* Mn2O3(SO4) in Pmn21: ML-r2SCAN+rVV10 and r2SCAN stiffness coefficient c66 36.4 GPa
* Rh(111) on C-ended W2C(110) (ζ-Fe2N structure): ML-r2SCAN+rVV10 separation between the metal and substrate slabs 1.76 Å
* La2ZrRh4Ge3 in P-4m2: ML-DFT-r2SCAN interband ε2 at 1 eV 28.7
* SrIn2S4 in P1, neutral vacant S site: ML-DFT-r2SCAN total magnetic moment change ΔM upon vacancy formation 0.000 μB
* TaCoB2 in Pmn21: ML-DFT-r2SCAN (remark: probably metallic, and in good metals electrons carry most of the heat) κL,min 1.89 W/m-K
* C5H5NSe in P21/c: ML-r2SCAN+SOC Eg (r2SCAN+SOC) 2.75 eV
* ScCr4MoO14 in C2/c: ML-r2SCAN+U stiffness coefficient c12 28 GPa
* MgSiXe4F14 in I4: ML-r2SCAN+SOC conduction band spin splitting parameter αc 0.0861 eV Å
* PbSbSe2Br in Pnma: ML-r2SCAN+rVV10 stiffness coefficient c13 22 GPa
* CaZn5Ga7 in C2/m: ML-DFT-r2SCAN volume-specific absorption cross-section σ_abs/V of a small sphere in H₂O (700–1350 nm) 1.55 μm²/μm³
* Zn3In in Fm-3m: ML-DFT-r2SCAN K/μ 7.47
* AgYZrSe4 in Imma: ML-r2SCAN+SOC conduction-band spin splitting 0.0 meV